Estimates for ideal, clean interfaces

KBr (110) (Fm-3m) deposited on CaZn2P2 (10-11) (P-3m1) was studied in ML-r²SCAN+rVV10, where its ideal work of separation equals 0.41 J m-2. Within ML-r²SCAN+rVV10, LaCu2 (0001) (P6/mmm) deposited on GdNbO4 (010) (C2/c) (remark: this method failed a lab check: work of separation) is found to have an ideal work of separation of 1.33 J m-2. Within ML-r²SCAN+rVV10, P63/mmc Ti(10-10) on P21212 As2SO6(001) (remark: this method failed a lab check: work of separation) is found to have an ideal work of separation of 4.57 J m-2. Within ML-r²SCAN+rVV10, a film of Sc (0001) on BaWO4 (001) (scheelite structure) (remark: this method failed a lab check: a work of adhesion's change between two substrates) is found to have an ideal work of separation of 1.94 J m-2. Within ML-r²SCAN+rVV10, WSi2 (110) (I4/mmm) deposited on CaMg2N2 (0001) (P-3m1) (remark: this method failed a lab check: work of separation) is found to have an ideal work of separation of 1.54 J m-2. Within ML-r²SCAN+rVV10, Pm-3m HoRh(100) on P63/mcm Ti5Si3(10-10) is found to have an ideal work of separation of 4.45 J m-2. Within ML-r²SCAN+rVV10, NbAu2 (11-20) (P6/mmm) deposited on Ag2BaGeS4 (100) (I-42m) (remark: this method failed a lab check: work of separation) is found to have an ideal work of separation of 1.66 J m-2. LaZn (110) (Pm-3m) deposited on Ga2O3 (01-12) (R-3c) was studied in ML-r²SCAN+rVV10 (remark: this method failed a lab check: work of separation), where its ideal work of separation equals 2.4 J m-2. Ti2Se (010) (Pnnm) deposited on Ca2SnO4 (010) (Pbam) was studied in ML-r²SCAN+rVV10 (remark: this method failed a lab check: work of separation), where its ideal work of separation equals 3.89 J m-2. W (100) (Im-3m) deposited on CaBr2 (110) (Pnnm) was studied in ML-r²SCAN+rVV10 (remark: this method failed a lab check: work of separation), where its ideal work of separation equals 0.75 J m-2. Within ML-r²SCAN+rVV10, Ti3AlC2 (0001) (P6_3/mmc) deposited on ZrSi2 (010) (Cmcm) is found to have an ideal work of separation of 5.26 J m-2. Within ML-r²SCAN+rVV10, NdBO3 (101) (Pnma) deposited on K2PdCl4 (001) (P4/mmm) is found to have an ideal work of separation of 0.45 J m-2. Within ML-r²SCAN+rVV10, a film of Ce (111) on MoN (10−10) (δ-MoN structure) (remark: this method has passed no lab check, and failed one on pairs that react) is found to have an ideal work of separation of 3.16 J m-2. Within ML-r²SCAN+rVV10, TbZn (100) (Pm-3m) deposited on HfSe3 (001) (P2_1/m) (remark: this method failed a lab check: work of separation) is found to have an ideal work of separation of 2.76 J m-2. Within ML-r²SCAN+rVV10, NiAl (110) (Pm-3m) deposited on Hf5Al3N (10-11) (P6_3/mcm) is found to have an ideal work of separation of 3.02 J m-2. Within ML-r²SCAN+rVV10, Fe3O4 (100) (Fd-3m) deposited on Pt (111) (Fm-3m) is found to have an ideal work of separation of 2.78 J m-2. Pmn21 Te2SO7(010) on Pm-3m RbCaF3(100) was studied in ML-r²SCAN+rVV10, where its ideal work of separation equals 0.15 J m-2. Within ML-r²SCAN+rVV10, TiTc (111) (Pm-3m) deposited on CaI2 (0001) (P-3m1) (remark: this method failed a lab check: work of separation) is found to have an ideal work of separation of 0.52 J m-2. Within ML-r²SCAN+rVV10, YIr2 (100) (Fd-3m) deposited on CaPtO3 (110) (Cmcm) (remark: this method failed a lab check: work of separation) is found to have an ideal work of separation of 3.89 J m-2. Ni2In3 (10-10) (P-3m1) deposited on V6C5 (0001) (P3_112) was studied in ML-r²SCAN+rVV10, where its ideal work of separation equals 3.43 J m-2. Within ML-r²SCAN+rVV10, CuGaS2 (110) (I-42d) deposited on TmOI (001) (P4/nmm) is found to have an ideal work of separation of 0.23 J m-2. TiSb2 (110) (I4/mcm) deposited on ScPt (110) (Pm-3m) was studied in ML-r²SCAN+rVV10, where its ideal work of separation equals 1.93 J m-2. Pm-3m LaPb3(100) on I41/a SrMoO4(001) was studied in ML-r²SCAN+rVV10 (remark: this method failed a lab check: work of separation), where its ideal work of separation equals 0.74 J m-2. Ni2In3 (10-10) (P-3m1) deposited on RuAs2 (010) (Pnnm) was studied in ML-r²SCAN+rVV10 (remark: this method failed a lab check: work of separation), where its ideal work of separation equals 2.23 J m-2. Within ML-r²SCAN+rVV10, Bi2Ru2O7 (100) (Fd-3m) deposited on MnS (100) (Fm-3m) (remark: this method failed a lab check: work of separation) is found to have an ideal work of separation of 1.2 J m-2. Within ML-r²SCAN+rVV10, Fddd Ag2SO4(001) on Immm CsS(010) is found to have an ideal work of separation of 0.75 J m-2. I4/mcm Zr2Si(101) on Fm-3m Pt(111) was studied in ML-r²SCAN+rVV10, where its ideal work of separation equals 5.24 J m-2. BaBr2 (100) (Pnma) deposited on SrO (100) (Fm-3m) was studied in ML-r²SCAN+rVV10, where its ideal work of separation equals 0.3 J m-2. Within ML-r²SCAN+rVV10, SrNb4O6 (001) (P4/mmm) deposited on TiSb2 (110) (I4/mcm) is found to have an ideal work of separation of 1.28 J m-2. F-43m NiMnSb(111) on P4/nmm InBi(102) was studied in ML-r²SCAN+rVV10, where its ideal work of separation equals 1.66 J m-2. CaTiO3 (001) (Pnma) deposited on ZnGeN2 (010) (Pna2_1) was studied in ML-r²SCAN+rVV10, where its ideal work of separation equals 1.51 J m-2. Pm-3n Nb3Te(100) on Fm-3m BaSe(100) was studied in ML-r²SCAN+rVV10 (remark: this method failed a lab check: work of separation), where its ideal work of separation equals 1.03 J m-2.